## CdSe(000-1)–Zr3Au interface
ML-r2SCAN with HSE06 band edges results
remark: this method failed a lab check
electron barrier: -0.03 eV